Output of a DFT surrogate:

Crystal & Theory & Remark & Work of separation [J/m²] \\
\hline
V(110) deposited on bismite-type Bi$_2$O$_3$($\bar{1}$01) & ML-r²SCAN+rVV10 & this method failed a lab check & 3.7 \\